Estimates, from a fitted model

Sample: MgZnSeF. Known ML-estimated work function: 4.41 eV.